# Approximate values from a learned model for real and hypothetical materials (not simulated directly)

With ML-HSE, we obtain for cubic Cu$_3$ZnO$_4$ [No. 225] an estimated E$_{gap}$ of 2.58 eV. Calculations on Th5RuSb3 [P63/mcm] with ML-HSE yield an estimated E$_{gap}$ of 0.00 eV. With ML-HSE, we obtain for cubic Fr$_2$MoI$_6$ [No. 225] an estimated E$_{gap}$ of 0.45 eV. With ML-HSE, we obtain for InTh4N3 [P63/mmc] an estimated E$_{gap}$ of 0.00 eV.